Calculated results with some random noise added

Task: estimate the approximate DFT-HSE06 result for La on Hf's site next to a vacancy of O in monoclinic HfO2 [P21/c].
Answer: (1-/2-) thermodynamic transition level above the valence band edge 5.57 eV

Q: What does approximate DFT-HSE06 give for Ge on Ga's site next to Mn on Ga's site in wurtzite GaN [P63mc]?
A: The (1+/0) thermodynamic transition level above the valence band edge is 1.02 eV.

Q: What does approximate DFT-HSE06 give for Ta on Hf's site next to interstitial O in HfZrO4 [Pc] (an ordered alloy)?
A: The (1+/1-) thermodynamic transition level above the valence band edge is 2.32 eV.